# Output of a DFT surrogate for known or invented materials (not simulated directly)

According to ML-DFT (r2SCAN), tetragonal Co₃Rh₂ (107) (space group I4/mmm, no. 139) has a γ_surf of 2.26 J m-2. According to ML-r2SCAN+rVV10 with HSE06 band edges, Ga-site Cd in cubic Ga₄PAs₃ (space group P-43m, no. 215) (Δμ at the growth limit of lowest defect ΔH_f) (remark: further charges may be stable) has a formation energy with the Fermi level at midgap of 0.27 eV. At the ML model of a dielectric-dependent hybrid + SOC level, the junction between β-Al₁.₅Ga₀.₅O₃ and β-Ga₂O₃, (010) orientation, at the in-plane lattice constant of β-Lu₂O₃ (remark: this method failed a lab check) shows a barrier height for electrons going from β-Al₁.₅Ga₀.₅O₃ to β-Ga₂O₃ of -1.41 eV. At the ML-DFT (r2SCAN) level, a BaGa electrode on amorphous ZrO₂, with 4.5 O/nm² at the interface (remark: a learned potential made the glass) shows an unrelaxed work of separation of 2.84 J m-2.